Values estimated by a neural network for materials that may not exist (not first-principles results).

Task: estimate the ML-r²SCAN+U result for Rb2MnF5 (space group C2).
Answer: distance to the next conduction band of its spin 2.5 eV